Surrogate-model predictions

4H-SiC (space group P63mc), 1NN complex of Sn on the C sublattice with an extra N atom between lattice sites; estimated HSE06 (remark: shallow levels aren't counted); transition level for 0/-1 relative to the VBM: 1.95 eV
germanium, 1NN complex of O at an interstitial site with Bi substituting for Ge; ML-HSE06; binding energy (positive if they attract) (between neutral defects): 0.01 eV
β-Si3N4, one Ba atom in place of a host Si atom in the first coordination shell of Ga substituting for N; ML-estimated HSE06; complex binding energy, Ba_Si(-1) + Ga_N(0) → Ba_Si–Ga_N(-1): 2.65 eV
MgO (space group Fm-3m), La on Mg's site next to La on Mg's site; ML-HSE06; binding energy (attraction positive) for La_Mg(+1) + La_Mg(+1) → La_Mg–La_Mg(+2): -0.45 eV
tetragonal ZrO2, Ni interstitial in charge state +2; ML-estimated r2SCAN; activation energy for migration: 2.31 eV
silicon, N_i interstitial beside In in place of one Si atom; ML-HSE06; charge-neutral pair binding energy: 1.45 eV
bulk 2H-WSe2, Li on the W sublattice in the first coordination shell of B at a site normally held by W; ML-predicted HSE06; binding energy, neutral complex from neutral partners: 1.36 eV
In2O3, O-site N with an adjacent O vacancy with charge +3, bixbyite; estimated r2SCAN; migration barrier: 1.48 eV
monoclinic HfO2, F_O-P_O pair; ML-predicted HSE06 (remark: shallow levels aren't counted); ε(+2/0) referenced to the valence band edge: 2.26 eV
wurtzite GaN, complex of an As atom occupying a N site and Ba on the Ga site; ML-predicted HSE06; binding energy (positive if they attract) (As_N(0) + Ba_Ga(+1) → As_N–Ba_Ga(+1)): 0.83 eV
fluorite CaF2, C_Ca substitutional defect immediately neighbouring Sc substituting for Ca; estimated HSE06 (remark: shallow levels aren't counted); position of the +3/+1 level above the VBM: 4.78 eV
α-Al2O3, W(i)(+3); ML-predicted r2SCAN; long-range migration barrier: 3.56 eV
bixbyite Y2O3, I on the O site next to an extra, interstitial Mn atom; ML-estimated HSE06; binding energy of the +1 complex: 0.29 eV
zinc-blende ZnSe, Re_Zn-Cl_i pair; ML-predicted HSE06 (remark: shallow levels aren't counted); +2/+1 ionization level above the VBM: 0.09 eV
hexagonal La2O3, nearest-neighbour pair of Al occupying one La site and S on the O sublattice; ML-estimated HSE06; binding energy of the pair in charge state +2: 1.17 eV
zinc-blende SiGe, Ge interstitial as a nearest neighbour of interstitial H, an ordered alloy; estimated HSE06; binding energy for E_F pinned at the conduction band's bottom: 0.94 eV
zinc-blende InP, nearest-neighbor pair of interstitial Na and substitutional As on the In sublattice; ML-estimated HSE06 (remark: shallow levels aren't counted); location of ε(+3/+2) above the valence band edge: 0.2 eV
ZnTe (space group F-43m), Si_int(+2), zinc-blende; estimated HSE06; migration energy: 0.78 eV
GaAs (space group F-43m), W on the Ga site paired with a Ga vacancy carrying total charge 0, zinc-blende; ML-estimated r2SCAN; activation energy for migration: 2.26 eV
MoS2 (space group P63/mmc), Ta in interstitial configuration in charge state +2, bulk 2H; ML-r2SCAN; diffusion barrier: 1.65 eV
bulk hexagonal BN, Cu at an interstitial site immediately neighbouring F at an interstitial site; surrogate HSE06; energy gain upon Cu_i(-1) + F_i(-1) → Cu_i–F_i(-2): -0.13 eV
zircon-type HfSiO4, nearest-neighbour pair of one F atom in place of a host O atom and the Ta_Hf substitutional defect; estimated HSE06; binding energy at E_F = the valence band's top: -0.4 eV
AlAs (space group F-43m), +5 state of Ta(i), zinc-blende; estimated r2SCAN; energy barrier for diffusion (excluding formation): 2.62 eV
YOF (space group R-3m), Br(i) with charge +3, rhombohedral; surrogate r2SCAN; kinetic barrier to long-range diffusion: 1.78 eV
AlN (space group P63mc), interstitial B atoms [+1], wurtzite; estimated r2SCAN; long-range migration barrier: 1.15 eV
HfZrO4 (space group Pc), nearest-neighbor pair of a Mn atom at an interstitial site and substitutional Ti on the Hf sublattice, an ordered alloy; surrogate HSE06; binding energy at E_F = the host's own trapped hole's level: 0.63 eV
Ag (space group Fm-3m), Te migration by the vacancy mechanism, fcc, on Ag's site, paired with a vacancy of Ag; ML-estimated r2SCAN; hopping barrier for long-range diffusion: 0.66 eV
zinc-blende GaP, single P atom replacing Ga immediately neighbouring C substituting for Ga; ML-HSE06 (remark: shallow levels aren't counted); charge transition level (0/-1) below the conduction band minimum: 0.5 eV
wurtzite BeO, interstitial Sb atom in the +1 charge state; ML-predicted r2SCAN; hopping barrier for long-range diffusion: 1.58 eV
β-Ga2O3, complex of Lu at a Ga site and a Mn atom at an interstitial site; surrogate HSE06; fixed-charge binding energy for Lu_Ga(0) + Mn_i(+2) → Lu_Ga–Mn_i(+2): 0 eV
Y3Al5O12 (space group Ia-3d), interstitially diffusing Mo with charge +1, garnet; estimated HSE06; diffusion barrier: 1 eV
ZnS (space group F-43m), interstitial arsenic diffusion, zinc-blende, charge +1; ML-predicted r2SCAN; migration energy: 0.74 eV